Estimated by a model fitted to DFT

According to ML-r²SCAN+rVV10, P-6m2 WC(11-20) on P63/m Si3N4(10-10) (remark: this method failed a lab check: work of separation) has an interfacial work of separation of 3.23 J m-2.